{"formula": "Si5Rh", "sg": "C2/m", "xc": "ML-DFT (r2SCAN)", "shear elastic modulus [GPa]": 63}
{"formula": "NiCu4", "sg": "I4/m", "xc": "ML-DFT (r2SCAN)", "shear elastic modulus [GPa]": 62}
{"formula": "La2Y2Cu3Ni7", "sg": "R3m", "xc": "ML-DFT (r2SCAN)", "shear elastic modulus [GPa]": 39}
{"formula": "CaMgPt2P2", "sg": "Pmc21", "xc": "ML-DFT (r2SCAN)", "shear elastic modulus [GPa]": 44}
{"formula": "ZrV3Ge2", "sg": "I4mm", "xc": "ML-DFT (r2SCAN)", "shear elastic modulus [GPa]": 73}
{"formula": "CuNb2O6", "sg": "Cmce", "xc": "ML-r2SCAN+rVV10", "shear elastic modulus [GPa]": 54}
{"formula": "TiCoSi", "sg": "P-62m", "xc": "ML-DFT (r2SCAN)", "shear elastic modulus [GPa]": 113}
{"formula": "Y5Sn3Se", "sg": "P63/mcm", "xc": "ML-DFT (r2SCAN)", "shear elastic modulus [GPa]": 49}